Neural-network predictions for real and hypothetical materials (not simulated directly)

At the ML-r2SCAN meta-GGA level, tetragonal Y5Fe4Pd [#123] shows a T_D of 249 K. At the ML-r2SCAN meta-GGA level, orthorhombic TiMo2Ga [#40] shows a T_D of 418 K. At the ML-r2SCAN meta-GGA level, Hf3Sc15Zn3Pt19 [Cmmm] shows a T_D of 234 K. At the ML-r2SCAN+U level, monoclinic Y2VO5 [#11] shows a T_D of 466 K.